Machine-learning estimates.

## YPt2Sn [P63/mmc], (10-11) surface
ML-r²SCAN+rVV10 results
electron work function: 3.4 eV

## TiPd3Zn2 [P4/mmm], (115) surface
ML-DFT (r2SCAN) results
electron work function: 4.5 eV

## NiSe3Ge6As6 [#148], (0001) surface
ML-DFT (r2SCAN) results
electron work function: 5.0 eV

## La2RhSi [#11], (1 0 0) surface
ML-DFT (r2SCAN) results
electron work function: 2.5 eV

## Sc3Li2Mo [Cmmm], (100) surface
ML-DFT (r2SCAN) results
electron work function: 3.0 eV

## HfMn6Ge6 [#191], (11-20) surface
ML-DFT (r2SCAN) results
electron work function: 4.1 eV

## W3Cr [#223], (3 2 1) surface
ML-DFT (r2SCAN) results
electron work function: 4.3 eV

## U2Ta6Mo2C7 [#148], (0001) surface
ML-DFT (r2SCAN) results
electron work function: 3.7 eV

## Zr4RuAl [#97], (1 1 2) surface
ML-DFT (r2SCAN) results
electron work function: 3.7 eV

## BaMg10Ag2 [#69], (3 1 1) surface
ML-DFT (r2SCAN) results
electron work function: 3.4 eV

## Cs6SBr [#12], (1 3 1) surface
ML-r²SCAN+rVV10 results
electron work function: 1.8 eV

## MgIrIn5 [P4/mmm], (111) surface
ML-DFT (r2SCAN) results
electron work function: 4.0 eV